# Approximate values from a learned model for real and hypothetical materials (not first-principles results)

Ba1 Mg15 S8 Te8 in C2; ML-HSEsol; predicted band gap: 3.06 eV
non-crystalline Ga0.13W0.07Te0.8; ML-r2SCAN+rVV10 (remark: a learned potential made the glass); density: 5.69 g/cm³
C1 Pd3 Pt1 Tb1 in P6/mmm; ML-r2SCAN meta-GGA; phonon-limited resistivity at 300 K: 40.3 μΩ cm
Ga1 V2 Zn2 in Cmcm; ML-DFT-LDA; shear modulus: 71 GPa
amorphous Si90B6Al4 oxide; ML-r2SCAN+rVV10 (remark: a learned potential made the glass); formation energy: -2.95 eV/atom
Sr3WO6 (tristrontium tungstate) in P21/c, Y substituting for Sr (Y_Sr), growth conditions giving the lowest defect formation energy; ML-r2SCAN with HSE06 band edges (remark: further charges may be stable); formation energy with Fermi level in mid gap: -1.15 eV
Pr2 Y1 Zn3 in P4/mmm; ML-r2SCAN meta-GGA (remark: 4f levels left out); predicted band gap: 0.00 eV
C17H15NO5 in P-1, N monovacancy (V_N), growth conditions giving the lowest defect formation energy; ML-r2SCAN with HSE06 band edges (remark: further charges may be stable); formation energy with Fermi level in mid gap: 1.46 eV